Estimates, from a fitted model

For each compound: ML-estimated band gap [eV]; ML-estimated volume per atom [Å³]; ML-estimated shear modulus G [GPa]
TaLiS3 | 1.15, 18.90, 26.7
K6Co12B4O21 | 2.63, 13.45, 28.7
Cu1.8V0.2O | 2.03, 12.34, 25.6
Ca2ZnMoO6 | 2.73, 11.66, 60
K2Sb4Se7 | 1.37, 30.0, 10.0
Sm3GaS6 | 2.65, 22.7, 32.3
Nd4AlAsSe9 | 1.58, 25.2, 27.1
In7AgSe8S3 | 1.41, 27.2, 15.4
Fe6PtO11 | 1.74, 10.19, 76
HfSiSe4 | 1.71, 24.5, 22.1
Bi4Ge1.59Si1.41O12 | 3.84, 14.31, 43.8
Mg4As2Cl3 | 2.51, 21.9, 24.5
CaEuGd2Ga2S8 | 2.25, 22.7, 27.4
Na2ZnSn2S5.1Se0.9 | 2.74, 25.8, 11.3
Rb3GdBr6 (Fm-3m) | 4.68, 39.5, 6.7
Se0.31Te0.69 | 0.71, 30.9, 14.7
Cs0.1Ne0.9 | 16.03, 22.5, 2.20
Rb2Al0.1In2.9 | 0.43, 37.7, 9.5
Li3Mn(BO2)5 | 4.98, 9.21, 51
Sr4EuTm3O10 (Cm) | 3.65, 15.33, 59
F2 | 6.13, 15.15, 3.52
K6Ca3Ta7RhO25 | 3.11, 13.79, 66
Cu2BrO3 | 1.71, 14.89, 18.2
HfS1.22Te0.78 | 0.90, 25.4, 23.2
Sb0.3Bi0.7TeI | 0.54, 36.7, 10.6
Al0.9Y0.1N | 5.06, 11.05, 100
EuTlPS4 | 2.20, 25.6, 14.0
Na2Er2N2TeO10 | 3.45, 12.46, 33.1
FePYO4I0.75Br0.25 | 2.72, 16.48, 31.1
Al0.7B0.3N | 5.95, 9.33, 147
Ti0.15V0.85O2 | 0.83, 11.42, 60
CaSiSO6 | 7.77, 11.18, 55